ML estimates for possibly hypothetical materials (not simulated directly)

Calculations on the (001) surface plane of Sr4Na2O5 (space group C2/m) with ML-DFT (r2SCAN) yield a surface energy of 0.62 J/m².
Calculations on amorphous Ti77In15Zr8 oxide with ML-DFT (r2SCAN) (remark: a learned potential made the glass) yield a static dielectric constant of 28.6.